Estimated by a model fitted to DFT

| formula | space group | system | theory | remark | result |
|---|---|---|---|---|---|
| monoclinic HfO2 | P21/c | Be on Hf's site next to W on Hf's site | ML-HSE06 | shallow levels aren't counted | transition level above valence band (-2/-3) 5.31 eV |
| 4H-SiC | P63mc | P on C's site next to Sb on Si's site | ML-estimated HSE06 | shallow levels aren't counted | transition level above valence band (+2/0) 2.68 eV |
| α-quartz SiO2 | P3221 | Sc on Si's site next to Zr on Si's site | ML-estimated HSE06 | - | binding energy (positive if they attract) (between neutral defects) 0.32 eV |